| compound | space group | case | functional | remark | result |
|---|---|---|---|---|---|
| In3Cu2NiZr2Hf | Amm2 | - | ML-r²SCAN | - | estimated E_gap 0.0 eV |
| SrGe2As2 | P42mc | C replacing As | ML-r2SCAN with HSE06 band edges | further charges may be stable | (0/-) thermodynamic transition level above the valence band edge 0.0 eV |
| Sn3HfO8 (001) | Immm | from the bulk band edges | ML-HSE | - | VBM depth below vacuum 8.6 eV |
| InGd2YO6 | R3 | - | ML-r²SCAN | - | conduction-band effective mass 0.5 m_e |
| InPdHf2 | F-43m | - | ML-r²SCAN | - | estimated E_gap 0.0 eV |
| amorphous Sb47W33Si20 oxide | - | - | ML-r2SCAN+rVV10 | a learned potential made the glass | material density 5.1 g/cm³ |
| Ti2PdAl3 | P4/mmm | - | ML-r²SCAN | - | formation energy -0.6 eV per atom |
| Sr5LiGeSe5 | P-1 | - | ML-r²SCAN | - | modulus of rigidity 24 GPa |
| LaCu2(0001)/CsBr(110) Schottky contact | - | - | ML-r2SCAN+rVV10 with HSE06 band edges | this method failed a lab check | electron barrier height 1.9 eV |
| amorphous Sb34S43Te23 | - | - | ML-r2SCAN with HSE06's shift | a learned potential made the glass; this method failed a lab check | estimated E_Tauc 1.1 eV |
| interface between Fe(110) and YF3(010) | - | - | ML-r2SCAN+rVV10 with HSE06 band edges | - | electron barrier height 3.6 eV |
| Cu2Pt3B | Cmcm | - | ML-r²SCAN | - | B0 211 GPa |
| HgB2NpCl6 | R3 | - | ML-r2SCAN+rVV10 | - | effective mass of a hole (m*h) 7 m_e |
| Y5Zr9Si3N20 | P6/mmm | - | ML-HSE | - | estimated E_gap 0.0 eV |
| ordered In0.25Al0.75Sb (102) | I-42m | - | ML-RPBE | - | ΔE_ads(CO) at the RPBE level -0.5 eV |
| PtS2 (40-1) | C2/c | - | ML-r2SCAN+rVV10 | - | surface formation energy 0.9 J/m^2 |
| ScCdBaF7 | Cmcm | - | ML-HSE | - | estimated E_gap 7.4 eV |
| Sn4Zr8N3 (11-1) | C2/m | - | ML-r²SCAN | - | surface formation energy 1.4 J/m^2 |
| ordered SnTe0.2S0.8 (110) | Cmc21 | - | ML-r2SCAN+D4 | - | surface formation energy 0.3 J/m^2 |
| Zr3Au on In2AsP(001) | - | - | ML-r²SCAN | - | interfacial energy -0.9 J/m^2 |
| LiBa2Y2AsS4 | C2/m | - | ML-TASK | - | estimated E_gap 1.3 eV |
| BiScCaO6 | P-1 | O diffusing interstitially, path: the easiest | ML-HSE06 on a learned potential's paths | - | activation barrier for hopping 1.3 eV |
| amorphous Ni0.53Zr0.32Si0.15 | - | - | ML-r²SCAN | a learned potential made the glass; the modulus is about 15% above a fully relaxed glass's | Young's modulus E 122 GPa |
| amorphous hafnium aluminum oxynitride (Hf0.93Al0.07O1.528N0.291) | - | - | ML-r²SCAN | a learned potential made the glass | total dielectric constant (electronic + ionic) 21 |
| ZrSc3Li3Cl8 | Cmc21 | - | ML-r2SCAN+U+rVV10 | - | effective mass of a hole (m*h) 2.0 m_e |
| BiZn2V3Ti6Sb2 | P4/mmm | - | ML-r²SCAN | - | estimated E_gap 0.0 eV |
| WMn2TaGd4O12 | I4/mmm | - | ML-r2SCAN+U | - | conduction-band effective mass 2.2 m_e |
| Nb2CaO6 | P-31m | O monovacancy | ML-HSE | further charges may be stable | (0/-) thermodynamic transition level above the valence band edge 4.4 eV |
| AlV3C | Cmcm | - | ML-r²SCAN | - | estimated E_gap 0.0 eV |
| Cmcm CaTi2O4(001) on F-43m AlAs(110) | - | - | ML-r2SCAN+rVV10 with HSE06 band edges | this method failed a lab check | electron barrier height 0.8 eV |
| ordered ZnSe0.25S0.75 | R3m | antisite Se on the Zn sublattice | ML-HSE | further charges may be stable | (0/-) thermodynamic transition level above the valence band edge 1.8 eV |
| Ga4SiC4 (001) | Pnma | - | ML-r2SCAN+rVV10 | - | surface formation energy 1.5 J/m^2 |